Estimated by a model fitted to DFT

Zn(10-10)/CaGa2As2(10-14) junction by surrogate r2SCAN+rVV10 (remark: this method failed a lab check: work of separation) -> work of separation 0.91 J/m²
FePt(101)/Mg3Sb2(10-11) junction by surrogate r2SCAN+rVV10 (remark: this method failed a lab check: work of separation) -> work of separation 1.7 J/m²
TaMoN(001)/Ag4SiO4(111) junction by surrogate r2SCAN+rVV10 (remark: this method failed a lab check: work of separation) -> work of separation 1.58 J/m²
cubic GaN(100)/NaScO2(10-14) junction by surrogate r2SCAN+rVV10 -> work of separation 1.54 J/m²
Pt2Ge3(001)/Pt2Si(101) junction by surrogate r2SCAN+rVV10 -> work of separation 2.19 J/m²
P63/mcm Zr5Al3C(10-10) on Pm-3m NbIr3(100) by surrogate r2SCAN+rVV10 -> work of separation 5.66 J/m²
LaRh(001)/WSi2(110) junction by surrogate r2SCAN+rVV10 -> work of separation 2.85 J/m²
P-421c Pd4S(100) on P-3m1 MgO2H2(0001) by surrogate r2SCAN+rVV10 (remark: this method failed a lab check: work of separation) -> work of separation 0.73 J/m²
P63/mcm Zr5Ge3(10-10) on Fm-3m CoSi2(111) by surrogate r2SCAN+rVV10 -> work of separation 3.69 J/m²
Mg2Ge(110)/GaP(110) junction by surrogate r2SCAN+rVV10 -> work of separation 1.09 J/m²
P2/c YTaO4(001) on Fm-3m K2Pt(110) by surrogate r2SCAN+rVV10 -> work of separation 0.82 J/m²
P6/mmm SrPd5(0001) on Fm-3m Co(111) by surrogate r2SCAN+rVV10 -> work of separation 3.3 J/m²
YCu5(10-10)/AgScO2(01-12) junction by surrogate r2SCAN+rVV10 (remark: this method failed a lab check: work of separation) -> work of separation 2.22 J/m²
Pnma GdAlO3(001) on P2/c GdTaO4(001) by surrogate r2SCAN+rVV10 -> work of separation 1.83 J/m²
RbDyS2(10-11)/Th2N2Te(102) junction by surrogate r2SCAN+rVV10 -> work of separation 0.75 J/m²
P42/mnm FeGa3(101) on I4/mmm Pr2O2Te(103) by surrogate r2SCAN+rVV10 -> work of separation 1.22 J/m²
Im-3m Nb(100) on Fm-3m PbTe(110) by surrogate r2SCAN+rVV10 (remark: this method failed a lab check: work of separation) -> work of separation 2.08 J/m²
P63/mmc Mg(0001) on Pm-3m Ni3Si(111) by surrogate r2SCAN+rVV10 -> work of separation 2.65 J/m²
AlInN2(010) [wurtzite (10-10)]/CaTiO3(010) junction by surrogate r2SCAN+rVV10 -> work of separation 1.52 J/m²
PtGe(001)/As2Te3(001) junction by surrogate r2SCAN+rVV10 (remark: this method failed a lab check: work of separation) -> work of separation 0.79 J/m²
InGaSb2(100) [zincblende (110)]/Li2AgSb(110) junction by surrogate r2SCAN+rVV10 -> work of separation 1.16 J/m²
R-3 Pd20Te7(01-12) on Fm-3m NaCl(100) by surrogate r2SCAN+rVV10 (remark: this method failed a lab check: work of separation) -> work of separation 0.45 J/m²
Sm(0001)/VB2(10-12) junction by surrogate r2SCAN+rVV10 -> work of separation 3.68 J/m²
NbAu2(10-10)/ScGe(010) junction by surrogate r2SCAN+rVV10 -> work of separation 2.98 J/m²